| formula | theory | remark | E-modulus [GPa] |
|---|---|---|---|
| a-SiCaON (35.7 at.% Si, 3.5 at.% Ca, 32.2 at.% O and 28.5 at.% N) | ML-r²SCAN+rVV10 | a learned potential made the glass | 142 |
| amorphous indium tin tungsten oxide (Sn/(In+Sn+W) = 0.37, W/(In+Sn+W) = 0.19) | ML-r²SCAN+rVV10 | a learned potential made the glass | 100 |
| a-Ge–Te–Se–S (9 at.% Ge, 18 at.% Te, 63 at.% Se and 10 at.% S) | ML-r²SCAN+rVV10 | a learned potential made the glass | 13.9 |
| amorphous Co60Zr40 | ML-r2SCAN | a learned potential made the glass; the modulus is about 15% above a fully relaxed glass's | 105 |
| a-C:H (25 at.% H, 2.065 g/cm3) | ML-r²SCAN+rVV10 | a learned potential made the glass | 201 |
| amorphous tantalum titanium oxide (Ti/(Ta+Ti) = 0.07) | ML-r²SCAN+rVV10 | a learned potential made the glass | 93 |
| amorphous hafnium titanium lutetium oxide (Ti/(Hf+Ti+Lu) = 0.2, Lu/(Hf+Ti+Lu) = 0.18) | ML-r²SCAN+rVV10 | a learned potential made the glass | 139 |
| amorphous Si75Ca14Al11 oxide | ML-r²SCAN+rVV10 | a learned potential made the glass | 69 |
| amorphous zinc aluminum tin niobium oxide (Al/(Zn+Al+Sn+Nb) = 0.24, Sn/(Zn+Al+Sn+Nb) = 0.24, Nb/(Zn+Al+Sn+Nb) = 0.04) | ML-r²SCAN+rVV10 | a learned potential made the glass | 116 |
| amorphous tantalum hafnium oxide (Hf/(Ta+Hf) = 0.39) | ML-r²SCAN+rVV10 | a learned potential made the glass | 109 |
| amorphous Ta69Y20Pt11 oxide | ML-r²SCAN+rVV10 | a learned potential made the glass | 93 |
| a-TiHfAlON (21 at.% Ti, 9.5 at.% Hf, 9.1 at.% Al, 31.4 at.% O and 29 at.% N) | ML-r²SCAN+rVV10 | a learned potential made the glass | 163 |
| amorphous strontium silicon hafnium oxide (Si/(Sr+Si+Hf) = 0.3, Hf/(Sr+Si+Hf) = 0.15) | ML-r²SCAN+rVV10 | a learned potential made the glass | 68 |
| amorphous Ca19P4Se72S5 | ML-r²SCAN+rVV10 | a learned potential made the glass | 19.3 |
| amorphous scandium zinc magnesium oxide (Zn/(Sc+Zn+Mg) = 0.34, Mg/(Sc+Zn+Mg) = 0.26) | ML-r²SCAN+rVV10 | a learned potential made the glass | 116 |
| amorphous aluminum hafnium silicon lanthanum oxide (Hf/(Al+Hf+Si+La) = 0.34, Si/(Al+Hf+Si+La) = 0.13, La/(Al+Hf+Si+La) = 0.06) | ML-r²SCAN+rVV10 | a learned potential made the glass | 129 |
| amorphous silicon potassium aluminum oxide (K/(Si+K+Al) = 0.31, Al/(Si+K+Al) = 0.09) | ML-r²SCAN+rVV10 | a learned potential made the glass | 42.5 |
| amorphous Si72Al17B11 oxynitride with 5% N | ML-r²SCAN+rVV10 | a learned potential made the glass | 72 |
| a-Cu–B–C–H (33 at.% Cu, 10 at.% B, 21 at.% C and 36 at.% H, 2.236 g/cm3) | ML-r²SCAN+rVV10 | a learned potential made the glass | 137 |
| a-Cu–Nb–N (15 at.% Cu, 9 at.% Nb and 76 at.% N) | ML-r2SCAN | a learned potential made the glass; the modulus is about 15% above a fully relaxed glass's | 49.6 |
| amorphous hafnium aluminum silicon oxide (Al/(Hf+Al+Si) = 0.26, Si/(Hf+Al+Si) = 0.14) | ML-r²SCAN+rVV10 | a learned potential made the glass | 138 |
| a-Ga–As–Sb–Se (35 at.% Ga, 24 at.% As, 4 at.% Sb and 37 at.% Se) | ML-r²SCAN+rVV10 | a learned potential made the glass | 42.8 |
| amorphous tin barium oxide (Ba/(Sn+Ba) = 0.13) | ML-r²SCAN+rVV10 | a learned potential made the glass | 105 |
| a-Ge–N–Te–S (28 at.% Ge, 6 at.% N, 43 at.% Te and 23 at.% S) | ML-r²SCAN+rVV10 | a learned potential made the glass | 21.8 |
| amorphous magnesium tantalum oxide (Ta/(Mg+Ta) = 0.16) | ML-r²SCAN+rVV10 | a learned potential made the glass | 126 |
| amorphous silicon phosphorus boron oxide (P/(Si+P+B) = 0.3, B/(Si+P+B) = 0.25) | ML-r²SCAN+rVV10 | a learned potential made the glass | 51.4 |
| amorphous silicon gallium zinc tin oxide (Ga/(Si+Ga+Zn+Sn) = 0.25, Zn/(Si+Ga+Zn+Sn) = 0.23, Sn/(Si+Ga+Zn+Sn) = 0.09) | ML-r²SCAN+rVV10 | a learned potential made the glass | 80 |
| a-Ge–As–Sb–S (7 at.% Ge, 16 at.% As, 10 at.% Sb and 67 at.% S) | ML-r²SCAN+rVV10 | a learned potential made the glass | 14.8 |
| a-Ba–Ge–Se (27 at.% Ba, 38 at.% Ge and 35 at.% Se) | ML-r²SCAN+rVV10 | a learned potential made the glass | 32.7 |
| amorphous silicon indium zinc oxide (In/(Si+In+Zn) = 0.22, Zn/(Si+In+Zn) = 0.06) | ML-r²SCAN+rVV10 | a learned potential made the glass | 68 |
| a-Ir–Pt–B–P (7 at.% Ir, 7 at.% Pt, 37 at.% B and 49 at.% P) | ML-r2SCAN | a learned potential made the glass; the modulus is about 15% above a fully relaxed glass's | 123 |
| amorphous Si36Ge29Al21B14 oxide | ML-r²SCAN+rVV10 | a learned potential made the glass | 57 |